Calculated results with some random noise added

| Formula | Space group | System | Theory | Remark | Transition level below conduction band (-1/-3) [eV] |
|---|---|---|---|---|---|
| Si2N2O | Cmc21 | O on the N site | approximate HSE06 | some electrons of O_N(-3) may be the host's own | 0.58 |